According to ML-r2SCAN+rVV10, Na2MgCl2F2 in P-1, #2 has a me* of 0.47 mₑ.
According to ML-DFT (r2SCAN), GdVO2(SeO3)2 in P21/m has a me* of 5.1 mₑ.
According to ML-DFT (r2SCAN), K3Pr2AgH10 in Pmn2_1, #31 has a me* of 1.16 mₑ.
At the ML-DFT (r2SCAN) level, BiRuO4 in P-1, #2 shows a me* of 1.60 mₑ.
According to ML-DFT (r2SCAN), Ca5N2Te2 in C2/m, #12 has a me* of 0.58 mₑ.
At the ML-DFT (r2SCAN) level, MgTa2Ge6N12 in Pa-3, #205 shows a me* of 0.44 mₑ.
According to ML-DFT (r2SCAN), RbNaCdF4 in Pc, #7 has a me* of 0.57 mₑ.
According to ML-r2SCAN+rVV10, U2Nb3Se6Cl8F8 in P-1, #2 has a me* of 17.5 mₑ.
At the ML-DFT (r2SCAN) level, C5H5NO5S in P312 shows a me* of 6.2 mₑ.
According to ML-r2SCAN+rVV10, C10H9AgF3N3O3S in P-1, #2 has a me* of 6.2 mₑ.
At the ML-r2SCAN+U level, CoMnAlO4 in P4_122, #91 shows a me* of 1.89 mₑ.
At the ML-r2SCAN+U level, BaCr2RuO6 in Ama2, #40 shows a me* of 10.5 mₑ.
At the ML-r2SCAN+rVV10 level, BaMnGe2Se2S4 in Fdd2, #43 shows a me* of 1.96 mₑ.
At the ML-r2SCAN+rVV10 level, SrZnCuTe3As4 in P2_1/c, #14 shows a me* of 0.58 mₑ.
According to ML-DFT (r2SCAN), Ba2CrCoGe6N12 in Cc, #9 has a me* of 5.6 mₑ.
According to ML-DFT (r2SCAN), La7BiInAl7O24 in P1, #1 has a me* of 1.33 mₑ.
At the ML-r2SCAN+rVV10 level, Al16H22Br2N2 in P-1 shows a me* of 1.16 mₑ.
At the ML-r2SCAN+rVV10 level, Rb6NaAgO4 in Pnnm shows a me* of 0.61 mₑ.
According to ML-DFT (r2SCAN), Dy3HgSbS7 in P6_3, #173 has a me* of 0.81 mₑ.
At the ML-DFT (r2SCAN) level, K2Li2HfS4 in C2/m, #12 shows a me* of 0.61 mₑ.
At the ML-r2SCAN+rVV10 level, C8H8Br2O6 in P2_1/c, #14 shows a me* of 4.3 mₑ.
According to ML-r2SCAN+U, MgVP2O7 in P-1, #2 has a me* of 0.54 mₑ.
According to ML-DFT (r2SCAN), RbNa7Zn12O16 in R-3, #148 has a me* of 0.31 mₑ.
At the ML-r2SCAN+rVV10 level, NaGaTe2 in I-42d, #122 shows a me* of 0.36 mₑ.